Within ML-r2SCAN with HSE06 band edges, interstitial As in Mg6Bi3As [R-3] (remark: further charges may be stable) is found to have a transition level above valence band (+1/0) of 0.39 eV.
Interstitial O in Ag2Hf6O13 [C2/m] was studied in ML-r2SCAN with HSE06 band edges (remark: further charges may be stable), where its transition level above valence band (+1/0) equals 0.68 eV.